Machine-learning estimates, not calculations

| crystal | case | method | result |
|---|---|---|---|
| β-Si3N4 | (Sb(Si) + Si(N)) complex | surrogate HSE06 | association energy for neutral defects (> 0 is attractive) 4.15 eV |
| Si | (Li(i) + Ni(i)) complex | surrogate HSE06 | association energy for Li(i)^• + Ni(i)^× -> (Li(i)–Ni(i))^• (> 0 is attractive) 0.08 eV |
| C-type Sc2O3 | (Fe(Sc) + Zr(Sc)) complex | surrogate HSE06 | association energy for Fe(Sc)′ + Zr(Sc)^• -> (Fe(Sc)–Zr(Sc))^× (> 0 is attractive) 0.45 eV |
| 4H-SiC | (Cl(Si) + Pt(Si)) complex | ML-estimated HSE06 | association energy for Cl(Si)′ + Pt(Si)′′ -> (Cl(Si)–Pt(Si))′′′ (> 0 is attractive) 0.68 eV |